Estimated by a model fitted to DFT

| Formula | Space group | Case | Functional | Result |
|---|---|---|---|---|
| silicon-I | - | (Ge_Si–Mg_Si) defect complex | ML-predicted hybrid DFT (HSE06) | binding energy (Ge_Si^{×} + Mg_Si′ -> (Ge_Si–Mg_Si)′, positive = bound) 0.2 eV |
| hafnium silicate (HfSiO4) | #141 | (Ge_Hf–N_O) defect complex | ML-hybrid DFT (HSE06) | binding energy (Ge_Hf^{×} + N_O^{•••} -> (Ge_Hf–N_O)^{•••}, positive = bound) 2.12 eV |
| wurtzite gallium nitride | - | (As_N–F_N) defect complex | ML-estimated hybrid DFT (HSE06) | binding energy (As_N^{×} + F_N^{×} -> (As_N–F_N)^{×}, positive = bound) 0.84 eV |
| argutite (germanium dioxide) | - | (Zr_Ge–Fe_i) defect complex | ML-estimated hybrid DFT (HSE06) | binding energy (n-type limit, E_F = E_c, positive = bound) 0.31 eV |
| m-zirconia | - | (C_O–In_Zr) defect complex | estimated hybrid DFT (HSE06) | binding energy (C_O^{••} + In_Zr′ -> (C_O–In_Zr)^{•}, positive = bound) 1.04 eV |
| α-alumina | #167 | (W_Al–V_O) defect complex | surrogate hybrid DFT (HSE06) | binding energy (W_Al′ + V_O^{×} -> (W_Al–V_O)′, positive = bound) 2.22 eV |
| HZO (HfZrO4) | #7 | (B_Hf–W_Hf) defect complex, ordered alloy | estimated hybrid DFT (HSE06) | binding energy (neutral defects, positive = bound) 2.89 eV |
| 2H-tungsten disulfide | #194 | (Sr_W–Ta_W) defect complex | ML-predicted hybrid DFT (HSE06) | binding energy (neutral defects, positive = bound) 0.56 eV |
| h-boron nitride | - | (Ba_B–Sc_B) defect complex | estimated hybrid DFT (HSE06) | binding energy (n-type limit, E_F = E_c, positive = bound) 0.35 eV |
| ferroelectric orthorhombic hafnium oxide | - | (Nb_Hf–Sc_Hf) defect complex | ML-predicted hybrid DFT (HSE06) | binding energy (Fermi level at the host's own trapped hole's level, positive = bound) -0.1 eV |
| anatase TiO2 | I41/amd | Nb on Ti's site next to Si on Ti's site | ML-hybrid DFT (HSE06) | binding energy (Nb_Ti^{•} + Si_Ti^{×} -> (Nb_Ti–Si_Ti)^{•}, positive = bound) 0.06 eV |
| 4H-silicon carbide | - | (Cl_C–N_i) defect complex | ML-estimated hybrid DFT (HSE06) | binding energy (Cl_C^{×} + N_i′ -> (Cl_C–N_i)′, positive = bound) 1.36 eV |
| alpha-quartz SiO2 | P3221 | As on O's site next to N on O's site | surrogate hybrid DFT (HSE06) | binding energy (As_O^{••} + N_O^{•} -> (As_O–N_O)^{•••}, positive = bound) 2.23 eV |
| zinc blende gallium arsenide | #216 | (Cl_As–Li_i) defect complex | ML-estimated hybrid DFT (HSE06) | binding energy (Cl_As^{••} + Li_i^{•} -> (Cl_As–Li_i)^{•••}, positive = bound) -0.62 eV |
| zinc blende ZnSe | #216 | (Cr_i–H_i) defect complex | ML-hybrid DFT (HSE06) | binding energy (Cr_i^{•} + H_i^{•} -> (Cr_i–H_i)^{••}, positive = bound) -0.11 eV |
| wurtzite zinc oxide | #186 | (Mo_Zn–Sc_Zn) defect complex | estimated hybrid DFT (HSE06) | binding energy (Mo_Zn^{•} + Sc_Zn^{•} -> (Mo_Zn–Sc_Zn)^{••}, positive = bound) -0.36 eV |
| CuAu-I ordered InGaAs2 | P-4m2 | Br on As's site next to Si on Ga's site, an ordered alloy | ML-hybrid DFT (HSE06) | binding energy (Br_As^{••} + Si_Ga^{•} + 2 e⁻ -> (Br_As–Si_Ga)^{•}, positive = bound) -0.28 eV |
| wurtzite aluminum nitride | - | (Fe_Al–V_Al) defect complex | surrogate hybrid DFT (HSE06) | binding energy (n-type limit, E_F = E_c, positive = bound) -1.28 eV |
| bixbyite In2O3 | Ia-3 | S on O's site next to interstitial Fe | estimated hybrid DFT (HSE06) | binding energy (E_F = E_v + E_g/2, positive = bound) -0.25 eV |
| β-Ga2O3 | C2/m | B on Ga's site next to W on Ga's site | ML-estimated hybrid DFT (HSE06) | binding energy (E_F = E_v + E_g/2, positive = bound) 0.28 eV |
| 2H-molybdenum disulfide | #194 | (Sc_Mo–Be_i) defect complex | ML-hybrid DFT (HSE06) | binding energy (Sc_Mo′′ + Be_i^{••} -> (Sc_Mo–Be_i)^{×}, positive = bound) 2.11 eV |
| β-Si3N4 | P63/m | I on N's site next to a vacancy of Si | ML-estimated hybrid DFT (HSE06) | binding energy (I_N^{••} + V_Si′′ -> (I_N–V_Si)^{×}, positive = bound) 6.2 eV |
| cubic scandium oxide | - | (Lu_Sc–Sr_Sc) defect complex | ML-estimated hybrid DFT (HSE06) | binding energy (Lu_Sc^{×} + Sr_Sc^{•} -> (Lu_Sc–Sr_Sc)^{•}, positive = bound) 0.18 eV |
| hexagonal lanthanum oxide | #164 | (Mo_La–Ni_i) defect complex | ML-predicted hybrid DFT (HSE06) | binding energy (neutral defects, positive = bound) 0.84 eV |